Estimated by a model fitted to DFT

surrogate HSE06 run on wurtzite AlN, nearest-neighbour pair of an interstitial Cr atom and Sb at a site normally held by Al (remark: shallow levels aren't counted) finished: thermodynamic -1/-2 level above the valence band = 5.35 eV
ML-HSE06 run on 4H-SiC, nearest-neighbor pair of interstitial K and a S atom occupying a C site (remark: shallow levels aren't counted) finished: thermodynamic charge transition level (+2/+1) from the valence band = 2.06 eV
ML-predicted HSE06 run on baddeleyite (ZrO2), Ba at a site normally held by Zr and the Fe_Zr substitutional defect on neighbouring sites (remark: shallow levels aren't counted) finished: ε(-2/-3) − E_V = 2.2 eV
ML-estimated r2SCAN run on HfO2 (Pca21), diffusing C interstitials in charge state +2, polar orthorhombic finished: migration barrier = 1.06 eV
surrogate HSE06 run on θ-Al2O3, complex of a Br atom occupying an O site and W on the Al site (remark: shallow levels aren't counted) finished: depth of the +1/0 level below the CBM = 1.64 eV
ML-predicted HSE06 run on beta-Ga2O3 (C2/m), nearest-neighbor pair of a sodium atom at an interstitial site and silicon replacing a gallium atom finished: complex binding energy with E_F at the host's own trapped hole's level = -0.39 eV
surrogate HSE06 run on MgO (Fm-3m), nearest-neighbor pair of an As_O substitution and aluminum in place of one magnesium atom finished: neutral-state association energy = 4.51 eV
ML-estimated HSE06 run on alpha-quartz SiO2, complex of a Ga_Si substitution and tin replacing a silicon atom finished: Fermi-level-dependent binding energy at the valence band's top = 0.17 eV
estimated HSE06 run on C (Fd-3m), substitutional Be on the C site in the first coordination shell of the Be_C substitutional defect (remark: shallow levels aren't counted) finished: location of ε(+1/0) above the valence band edge = 0.2 eV
surrogate r2SCAN run on wurtzite GaN, O_N bound to a nearest-neighbour N vacancy in the +4 charge state finished: activation energy for migration = 2.47 eV
ML-estimated HSE06 run on 2H-MoS2, single Ga atom replacing S next to the Be_Mo substitutional defect finished: equilibrium binding energy at mid-gap = 1.55 eV
ML-predicted HSE06 run on Hf0.5Zr0.5O2 in hafnia's polar orthorhombic form, with Hf and Zr in alternate (001) planes, complex of substitutional Na on the Zr sublattice and Y replacing a Hf atom finished: binding energy (positive if they attract) (Fermi level at the host's own trapped hole's level) = 0.66 eV